Calculated results with some random noise added

According to approximate HSE06, a S_C substitution beside beryllium replacing a silicon atom in 4H-SiC has a transition level above valence band (+1/0) of -0.07 eV. According to approximate HSE06, the nearest-neighbour configuration of C substituting for Si and Ge at a site normally held by Si in beta-Si3N4 has a 0/-1 level, VBM-referenced of 3.66 eV. According to approximate HSE06, Zn on Al's site next to a vacancy of O in alpha-Al2O3 (remark: at or just beyond a band edge in HSE06) has a -1/-2 ionization level above the VBM of 7.98 eV. According to approximate HSE06, Ca replacing an Al atom paired with S in place of one N atom in 2H-AlN has a +1/0 level relative to the VBM of 1.26 eV. According to approximate HSE06, a complex of silicon substituting for yttrium and silicon on the yttrium site in cubic Y2O3 has a thermodynamic +3/+2 level above the valence band of 0.55 eV. At the approximate HSE06 level, sulfur on the germanium site in diamond-cubic Ge [Fd-3m] shows a transition level above valence band (+2/+1) of -0.01 eV. According to approximate HSE06, the first-neighbour pair formed by the S vacancy and a vacancy left by a missing S atom in bulk 2H-MoS2 (remark: v_S–v_S(-3) has its parts in two layers; v_S–v_S(-4) has its parts in two layers; v_S–v_S(-4) may not be converged; at or just beyond a band edge in HSE06) has a -3/-4 charge-state transition energy above the VBM of 1.84 eV. According to approximate HSE06, the 1NN complex of the B-on-Si substitution with N substituting for O in orthorhombic Si2N2O has a thermodynamic -1/-2 level above the valence band of 3.33 eV. At the approximate HSE06 level, the V_Be-V_O pair in wurtzite BeO shows a 0/-1 level relative to the VBM of 5.02 eV.